## RuZr2O6 [Pbcn]
ML-HSE06 results
predicted bandgap energy: 2.01 eV

## MnZnMg14S16 [Pmmm]
ML-HSE06 results
predicted bandgap energy: 3.02 eV

## H5C5Br4Cl6 [P21]
ML-HSE06 results
predicted bandgap energy: 3.95 eV

## MgGe2Se5 [I-42d]
ML-HSE06 results
predicted bandgap energy: 2.33 eV

## Ca3IrSi3 [Cmcm]
ML-HSE06 results
predicted bandgap energy: 0.00 eV

## KNaSi9P11Ir3Pt [C2/c]
ML-GW (G0W0 from r2SCAN) results
predicted bandgap energy: 1.59 eV

## Tb2Si2O7 [P-1]
ML-HSE06 results
remark: 4f levels left out
predicted bandgap energy: 6.66 eV

## CoInNiS4 [P4122]
ML-HSE06 results
predicted bandgap energy: 1.75 eV